Estimated by a model fitted to DFT

{"formula": "Mo (110) deposited on PdAs₂ (110)", "xc": "ML-predicted r2SCAN+rVV10", "work of separation (WoS) [J/m^2]": 3.44}
{"formula": "Mo₅Si₃ (110) deposited on MgCu₂ (110)", "xc": "ML-predicted r2SCAN+rVV10", "work of separation (WoS) [J/m^2]": 3.49}
{"formula": "P63/mmc Ti2AlC(0001) on P63/mmc Hf(0001)", "xc": "ML-predicted r2SCAN+rVV10", "work of separation (WoS) [J/m^2]": 4.36}
{"formula": "Fm-3m YH2(110) on P63/mmc Pm(0001)", "xc": "ML-predicted r2SCAN+rVV10", "work of separation (WoS) [J/m^2]": 1.65}
{"formula": "ZnSnAs₂ (100) deposited on CdGeAs₂ (100)", "xc": "ML-predicted r2SCAN+rVV10", "work of separation (WoS) [J/m^2]": 0.98}
{"formula": "LaBi (100) deposited on SiTe₂ (0001)", "xc": "ML-predicted r2SCAN+rVV10", "work of separation (WoS) [J/m^2]": 0.88}
{"formula": "V₂AlC (101̄0) deposited on Li (110)", "xc": "ML-predicted r2SCAN+rVV10", "work of separation (WoS) [J/m^2]": 1.63}
{"formula": "AcH₂ (110) deposited on hexagonal La (0001)", "xc": "ML-predicted r2SCAN+rVV10", "work of separation (WoS) [J/m^2]": 1.59}
{"formula": "P4/mbm Hf3Si2(110) on P63/mmc Cd(10-11)", "xc": "ML-predicted r2SCAN+rVV10", "work of separation (WoS) [J/m^2]": 2.92}
{"formula": "Ru₅Si₃ (110) deposited on HfIr₃ (100)", "xc": "ML-predicted r2SCAN+rVV10", "work of separation (WoS) [J/m^2]": 5}
{"formula": "Fe (110) deposited on Ta₅B₆ (010)", "xc": "ML-predicted r2SCAN+rVV10", "work of separation (WoS) [J/m^2]": 6.58}
{"formula": "Cu (111) bonded to B-terminated ScB₂ (112̄1)", "xc": "ML-predicted r2SCAN+rVV10", "remark": "this method has passed no lab check, and failed one on pairs that react", "interfacial cleavage energy [J/m^2]": 3.68}
{"formula": "MoSi₂ (110) deposited on ZnGeO₃ (0001)", "xc": "ML-predicted r2SCAN+rVV10", "remark": "this method failed a lab check: work of separation", "work of separation (WoS) [J/m^2]": 1.16}
{"formula": "Pt₂Ge₃ (100) deposited on YF₃ (010)", "xc": "ML-predicted r2SCAN+rVV10", "remark": "this method failed a lab check: work of separation", "work of separation (WoS) [J/m^2]": 0.42}
{"formula": "InTaO₄ (110) deposited on K₂S (110)", "xc": "ML-predicted r2SCAN+rVV10", "work of separation (WoS) [J/m^2]": 1.29}
{"formula": "Ti₃Al (101̄0) deposited on MgB₂ (101̄0)", "xc": "ML-predicted r2SCAN+rVV10", "work of separation (WoS) [J/m^2]": 5.34}
{"formula": "VNi₃ (001) deposited on MgGeP₂ (101)", "xc": "ML-predicted r2SCAN+rVV10", "remark": "this method failed a lab check: work of separation", "work of separation (WoS) [J/m^2]": 2.78}
{"formula": "AuZn (110) deposited on CaMg₂Sb₂ (0001)", "xc": "ML-predicted r2SCAN+rVV10", "remark": "this method failed a lab check: work of separation", "work of separation (WoS) [J/m^2]": 1.27}
{"formula": "Rh (110) deposited on FePt (001)", "xc": "ML-predicted r2SCAN+rVV10", "work of separation (WoS) [J/m^2]": 4.51}
{"formula": "K₂Se (111) deposited on PtS₂ (0001)", "xc": "ML-predicted r2SCAN+rVV10", "work of separation (WoS) [J/m^2]": 0.3}
{"formula": "Pnma LaFeO3(100) on F-43m ZnS(100)", "xc": "ML-predicted r2SCAN+rVV10", "work of separation (WoS) [J/m^2]": 0.97}
{"formula": "Co₂MnSi (110) deposited on LiO (0001)", "xc": "ML-predicted r2SCAN+rVV10", "remark": "this method failed a lab check: work of separation", "work of separation (WoS) [J/m^2]": 2.23}
{"formula": "MoC (101̄0) deposited on RbBr (110)", "xc": "ML-predicted r2SCAN+rVV10", "remark": "this method failed a lab check: work of separation", "work of separation (WoS) [J/m^2]": 0.41}
{"formula": "Im-3m W(100) on Cc Ga2S3(010)", "xc": "ML-predicted r2SCAN+rVV10", "remark": "this method failed a lab check: work of separation", "work of separation (WoS) [J/m^2]": 2.28}